Learned estimates of DFT results for real and hypothetical materials (not calculations).

1. Sn3As (P42/n), (001) surface: ML-DFT-r2SCAN work function Φ 4.44 eV